Ta4S3 (Cmmm), (010) surface | ML-r²SCAN | surface energy σ: 0.3 J m-2
amorphous Si0.84Y0.08La0.05Ti0.03O1.94 | an ML model of a learned potential | density (d): 2.6 g cm⁻³
R-3m SrCN2(01-12) on P6/mmm YB2(10-10) | ML-r2SCAN+rVV10 (remark: this method failed a lab check) | work of separation (WoS): 1.6 J m-2
Ir(001) deposited on W2B(101) | ML-r2SCAN+rVV10 (remark: this method failed a lab check) | interfacial cleavage energy: 6.0 J m-2